# Surrogate-model predictions for real and hypothetical materials (not first-principles results)

Calculations on monoclinic scandium tin mercury telluride ScSn5HgTe7 in P21/m, No. 11 with ML-r2SCAN yield a plasma frequency of 1.99 eV.
With ML-r2SCAN, we obtain for orthorhombic Cu2NiCr2 intermetallic in Cmcm, No. 63 a plasma frequency of 3.11 eV.